Surrogate-model predictions

According to ML-estimated r2SCAN, the Ag_Rh-V_Rh pair in Rh (fcc) has a rate-limiting migration barrier of 1.86 eV.
At the estimated r2SCAN level, the +3 state of In_int in Si2N2O (orthorhombic) shows an energy barrier for diffusion (excluding formation) of 0.98 eV.